# A fitted model's guesses for real and hypothetical materials

Crystal & Space group & Theory & Bulk modulus K [GPa] \\
\hline
Ga2TaRu2 & No. 15 & ML-r2SCAN & 204 \\
Hg2SnZrSe5S & No. 5 & ML-r²SCAN+rVV10 & 33.7 \\
Co3Ge14Rh9Se16 & No. 1 & ML-r²SCAN+rVV10 & 122 \\
YScTa2Sb4Pt4 & No. 31 & ML-r2SCAN & 133 \\
Sc10Cu4Tl5S20 & No. 63 & ML-r²SCAN+rVV10 & 64 \\
Sr3WC3 & P63 & ML-r2SCAN & 48.6 \\
CoRh2Mg2 & No. 71 & ML-r2SCAN & 119 \\
VHf2ScO & No. 123 & ML-r2SCAN & 133 \\